Estimates from a network trained on simulations for materials that may not exist (not calculations)

Calculations on LiSr3NbO6 (space group R-3c) with ML-DFT-r2SCAN yield a static dielectric constant ε_0 of 25.